Output of a DFT surrogate for real and hypothetical materials

With ML-r2SCAN, we obtain for Sr3Nb2O7 (Cmcm) a maximum phonon gap of 22 cm-1.
Calculations on Y4RhO7 (C2/m) with ML-r2SCAN yield a maximum phonon gap of 2 cm-1.
With ML-r²SCAN+rVV10, we obtain for NaPt2S3 (P-3m1) a maximum phonon gap of 59 cm-1.
Calculations on Co6Ga5Ni (Cmmm) with ML-r2SCAN yield a maximum phonon gap of 0 cm-1.
Calculations on YAsP2 (P-1) with ML-r2SCAN yield a maximum phonon gap of 30 cm-1.
Calculations on Zn2ThPo4 (P4_122) with ML-r2SCAN yield a maximum phonon gap of 8 cm-1.
With ML-r²SCAN+U, we obtain for TeVO4 (P2/c) a maximum phonon gap of 26 cm-1.
Calculations on Sr5SnSe6 (C2/m) with ML-r²SCAN+rVV10 yield a maximum phonon gap of 0 cm-1.
Calculations on Li8La7GdGe12 (P4_2/nmc) with ML-r2SCAN yield a maximum phonon gap of 62 cm-1.
Calculations on SrAg2SnTeS3 (P1) with ML-r²SCAN+rVV10 yield a maximum phonon gap of 54 cm-1.
Calculations on LaSb5O12 (R-3m) with ML-r2SCAN yield a maximum phonon gap of 57 cm-1.
With ML-r2SCAN, we obtain for ZrNbO4 (P-1) a maximum phonon gap of 2 cm-1.